# Neural-network predictions for known or invented materials (not simulated directly)

1. Ni(111) on NaF(001) (rock salt structure): ML-r2SCAN+rVV10 (remark: this method failed a lab check) ideal work of separation 0.42 J/m²
2. Cu3Au(111) on Sc2O3(110) (bixbyite structure): ML-r2SCAN+rVV10 (remark: this method failed a lab check) ideal work of separation 1.02 J/m²
3. Zn(0001) on OsO2(110) (rutile structure): ML-r2SCAN+rVV10 (remark: this method failed a lab check) ideal work of separation 1.69 J/m²
4. Zn(0001) on HfN(001) (rock salt structure): ML-r2SCAN+rVV10 (remark: this method failed a lab check) ideal work of separation 1.84 J/m²
5. Al3Sc(111) on ilmenite-type MgTiO3(10−14): ML-r2SCAN+rVV10 (remark: this method failed a lab check) ideal work of separation 1.14 J/m²
6. NiAl(110) on wurtzite-type ZnO(11−20): ML-r2SCAN+rVV10 (remark: this method failed a lab check) ideal work of separation 1.58 J/m²
7. Al3Sc(111) on paratellurite-type TeO2(101): ML-r2SCAN+rVV10 (remark: this method failed a lab check) ideal work of separation 2.84 J/m²
8. Rh(001) on orthorhombic perovskite-type LaScO3(100): ML-r2SCAN+rVV10 (remark: this method failed a lab check) ideal work of separation 1.89 J/m²
9. Sb(0001) on MnP-type NiSi(210): ML-r2SCAN+rVV10 (remark: this method failed a lab check) ideal work of separation 1.09 J/m²
10. Cr(110) on molybdenum disilicide-type WSi2(001): ML-r2SCAN+rVV10 (remark: this method failed a lab check) ideal work of separation 4.22 J/m²
11. Sn(100) on Zr-terminated orthorhombic perovskite-type SrZrO3(101): ML-r2SCAN+rVV10 (remark: this method failed a lab check) ideal work of separation 0.70 J/m²
12. TiAl(101) on C(111) (diamond type): ML-r2SCAN+rVV10 (remark: this method failed a lab check) ideal work of separation 2.14 J/m²
13. Ir(111) on Ta-terminated 211 MAX-type Ta2AlC(0001): ML-r2SCAN+rVV10 (remark: this method failed a lab check) ideal work of separation 6.50 J/m²
14. Ni(001) on MgB-terminated aluminium diboride-type MgB2(10−14): ML-r2SCAN+rVV10 (remark: this method failed a lab check) ideal work of separation 3.49 J/m²
15. Al3Sc(111) on β-YF3-type YF3(111): ML-r2SCAN+rVV10 (remark: this method failed a lab check) ideal work of separation 0.66 J/m²
16. Cd(0001) on ζ-Fe2N-type W2C(101): ML-r2SCAN+rVV10 (remark: this method failed a lab check) ideal work of separation 2.19 J/m²
17. AgMg(110) on ZrO2(101) (tetragonal zirconia type): ML-r2SCAN+rVV10 (remark: this method failed a lab check) ideal work of separation 0.96 J/m²
18. TiN(001) on tugarinovite-type MoO2(100): ML-r2SCAN+rVV10 (remark: this method failed a lab check) ideal work of separation 1.55 J/m²
19. CuZn(110) on anti-CdI2-type Ta2C(0001): ML-r2SCAN+rVV10 (remark: this method failed a lab check) ideal work of separation 4.19 J/m²
20. Au(111) on matlockite-type LaOBr(001): ML-r2SCAN+rVV10 (remark: this method failed a lab check) ideal work of separation 0.36 J/m²
21. Ga(010) on orthorhombic perovskite-type CaZrO3(001): ML-r2SCAN+rVV10 (remark: this method failed a lab check) ideal work of separation 1.06 J/m²
22. Ta(110) on monoclinic tungsten trioxide-type WO3(−101): ML-r2SCAN+rVV10 (remark: this method failed a lab check) ideal work of separation 2.54 J/m²
23. Ta(110) on Ga2O3(01−12) (corundum type): ML-r2SCAN+rVV10 (remark: this method failed a lab check) ideal work of separation 2.98 J/m²
24. Cd(0001) on Sn-terminated orthorhombic perovskite-type CaSnO3(010): ML-r2SCAN+rVV10 (remark: this method failed a lab check) ideal work of separation 0.98 J/m²